Estimates for ideal, clean interfaces

At the ML-estimated r2SCAN+rVV10 level, I41md NbP(101) on P42/mnm ZnF2(110) (remark: this method failed a lab check: work of separation) shows a work of separation of 0.82 J/m².